# Estimates from a network trained on simulations for materials that may not exist

formula, space group, case, functional, remark, result
monolayer Bi2Se3 on Sb(0001), -, -, ML-r2SCAN+rVV10 with HSE06 band edges, this method failed a lab check, electron barrier height -0.72 eV
Sr3Ir4Ge4, "I-43m, cubic", -, ML-r2SCAN meta-GGA, -, predicted VBM–CBM gap 0.00 eV
"crystalline Ir3Zn/a-ZrO2 gate stack, interfacial oxygen 7 nm⁻²", -, -, ML-r2SCAN meta-GGA, a learned potential made the glass, unrelaxed W_ad 2.17 J m-2
Ba2Cr3Ag2O8, "R-3m, rhombohedral", -, ML-r2SCAN+U, -, bulk modulus K 123 GPa
interface between TaCr2 and BeTe(001), -, -, ML-r2SCAN with HSE06 band edges, this method failed a lab check, electron barrier height 1.92 eV
amorphous Ga49S51, -, -, ML-r2SCAN+D3, a learned potential made the glass, predicted band gap (tail states excluded) 2.36 eV
(2-1-12)-oriented RbPbLaBr6 surface, "P-31c, trigonal", -, ML-r2SCAN+rVV10, -, specific surface energy 0.19 J m-2
La3BeInS7, "P63, hexagonal", -, ML-r2SCAN meta-GGA, -, CBM effective mass 1.48 m0
Y6Ti3Zn7Te15S2, "C222, orthorhombic", -, ML-HSE06 hybrid DFT, -, predicted VBM–CBM gap 0.78 eV
melt-quenched amorphous Si0.73Mg0.27OxNy (N/(N+O) = 0.14), -, -, ML-HSE06 hybrid DFT, a learned potential made the glass, predicted bandgap energy with band tails included 4.72 eV
"Ga0.5625In0.4375Sb/Mg0.875Cd0.125Te heterojunction, (001) orientation, at the in-plane lattice constant of Zn0.25Cd0.75Se", -, -, ML-HSE06 + spin-orbit coupling, this method failed a lab check, barrier height for electrons going from In0.4375Ga0.5625Sb to Cd0.125Mg0.875Te 0.61 eV
(1 0 1)-oriented VWB surface, "P4/mbm, tetragonal", -, ML-r2SCAN meta-GGA, -, vacuum work function 4.25 eV
"Al0.0625Ga0.9375As0.6875P0.3125/In0.3125Ga0.6875As0.0625P0.9375 heterojunction, (001) orientation, at the in-plane lattice constant of GaAs", -, -, ML-HSE06 + spin-orbit coupling, this method failed a lab check, barrier height for holes going from Al0.0625Ga0.9375As0.6875P0.3125 to In0.3125Ga0.6875As0.0625P0.9375 0.25 eV
Cu(100)/monolayer PdSe2, -, -, ML-r2SCAN+rVV10, -, work per unit area to rigidly separate the interface 2.01 J m-2
Ca8Gd15GaO32, C2/m, -, ML-HSE06 hybrid DFT, -, formation enthalpy -3.27 eV atom⁻¹
melt-quenched amorphous Si0.56Al0.25Y0.19OxNy (N/(N+O) = 0.12), -, -, ML-r2SCAN meta-GGA, a learned potential made the glass, predicted bandgap energy with band tails included 3.93 eV
(0001)-oriented NbC6 surface, "R-3m, rhombohedral", -, ML-r2SCAN meta-GGA, -, vacuum work function 4.41 eV
"β-Lu1.75In0.25O3/β-Ga1.75Al0.25O3 heterojunction, (001) orientation, at the in-plane lattice constant of β-Al0.5Ga1.5O3", -, -, an ML model of a dielectric-dependent hybrid + spin-orbit coupling, this method failed a lab check, barrier height for electrons going from β-In0.25Lu1.75O3 to β-Al0.25Ga1.75O3 -0.89 eV
CsRbTlBr3, P21/m, -, ML-r2SCAN and r2SCAN+rVV10, -, static k value 6.8
amorphous La39Al32Sb29 oxynitride with 37% N, -, -, ML-r2SCAN meta-GGA, a learned potential made the glass, energy of formation (E_form) -2.23 eV atom⁻¹
Ca2Ga2Po5, P-3m1, -, ML-r2SCAN+rVV10, -, shear modulus 13.7 GPa
melt-quenched amorphous Si0.45Al0.43Y0.12O1.725, -, -, ML-r2SCAN+rVV10, a learned potential made the glass, density ρ 2.97 g/cm³
Al0.875Ga0.125As/Al0.25Ga0.75As0.5625Sb0.4375 on InP(001), -, -, ML-HSE06 + spin-orbit coupling, this method failed a lab check, barrier height for holes going from Al0.875Ga0.125As to Al0.25Ga0.75As0.5625Sb0.4375 -0.60 eV
"In0.125Al0.5Ga0.375Sb/Ga0.375In0.625As heterojunction, (110) orientation, at the in-plane lattice constant of InP", -, -, ML-HSE06 + spin-orbit coupling, this method failed a lab check, barrier height for holes going from In0.125Al0.5Ga0.375Sb to In0.625Ga0.375As 0.73 eV
Ba4InAg4Sn3Pt4, "P4mm, tetragonal", "Ba and In on each other's sites, charge: 0", ML-r2SCAN meta-GGA, -, energy cost of swapping two nearby atoms 1.49 eV
RhSe6IBr2, "R3m, rhombohedral", at 300 K, ML-r2SCAN+rVV10, -, k_L (no isotope scattering) 1.12 W m-1 K-1
Sr2CuUS5, Cmc21, -, ML-r2SCAN meta-GGA, without LO-TO splitting, highest-frequency Γ mode without LO–TO splitting 346 cm^-1
SrGa4O7, "C2/c, monoclinic", "Sr_i migration, ion charge: 2, path: the easiest", ML-r2SCAN on a learned potential's paths, -, activation energy for migration 0.61 eV
Tl5Ni6Pd4S10, "I4/mmm, tetragonal", -, ML-r2SCAN meta-GGA, -, bulk resistivity at room temperature 84 μΩ cm
W(100)/monolayer TiS3, -, -, ML-r2SCAN+rVV10, -, work per unit area to rigidly separate the interface 6.12 J m-2
Pt(111)/monolayer phosphorene, -, -, ML-r2SCAN+rVV10, -, work per unit area to rigidly separate the interface 2.96 J m-2
(1 0 1)-oriented BaSrPrNbO6 surface, "P21, monoclinic", from the bulk band edges, ML-r2SCAN meta-GGA, 4f levels left out, ionization potential (IP) 4.66 eV